A fitted model's guesses for known or invented materials (not simulated directly).

Calculations on a-Si₀.₄₆Mg₀.₃₉La₀.₁₅O₁.₅₃ with ML-r2SCAN meta-GGA (remark: a learned potential made the glass) yield a ΔEf of -3.1 eV/atom.

Calculations on amorphous Si93Sr7 oxynitride with 37% N with ML-r2SCAN meta-GGA (remark: a learned potential made the glass) yield a ΔEf of -2.2 eV/atom.

Calculations on a-As₀.₄₁Se₀.₃₂Ga₀.₁₆Si₀.₁₁ with ML-r²SCAN+D3 (remark: a learned potential made the glass) yield a ΔEf of -0.2 eV/atom.

With ML-r2SCAN meta-GGA, we obtain for amorphous silicon scandium oxynitride (Sc/(Si+Sc) = 0.1, N/(N+O) = 0.28) (remark: a learned potential made the glass) a ΔEf of -2.4 eV/atom.

With ML-r²SCAN+D3, we obtain for a-Se₀.₃As₀.₂₄Si₀.₂₁Te₀.₂Ge₀.₀₅ (remark: a learned potential made the glass) a ΔEf of -0.1 eV/atom.

With ML-r2SCAN meta-GGA, we obtain for amorphous As84Al16 oxide (remark: a learned potential made the glass) a ΔEf of -2.0 eV/atom.

Calculations on a-Mg₀.₇₂La₀.₂₂Si₀.₀₆O₁.₁₇ with ML-r2SCAN meta-GGA (remark: a learned potential made the glass) yield a ΔEf of -3.0 eV/atom.

With ML-r²SCAN+D3, we obtain for a-S₀.₈₃Ge₀.₁₂Ga₀.₀₅ (remark: a learned potential made the glass) a ΔEf of -0.1 eV/atom.

Calculations on a-Te₀.₄₄Sb₀.₄₂Ge₀.₀₈S₀.₀₆ with ML-r²SCAN+D3 (remark: a learned potential made the glass) yield a ΔEf of 0.0 eV/atom.

With ML-r2SCAN meta-GGA, we obtain for amorphous Si37Al35Ta28 oxynitride with 15% N (remark: a learned potential made the glass) a ΔEf of -2.7 eV/atom.

Calculations on amorphous silicon aluminum strontium oxynitride (Al/(Si+Al+Sr) = 0.44, Sr/(Si+Al+Sr) = 0.08, N/(N+O) = 0.15) with ML-r2SCAN meta-GGA (remark: a learned potential made the glass) yield a ΔEf of -2.7 eV/atom.

Calculations on a-Se₀.₄₃As₀.₃₄Ge₀.₁₂Sb₀.₁₁ with ML-r²SCAN+D3 (remark: a learned potential made the glass) yield a ΔEf of 0.0 eV/atom.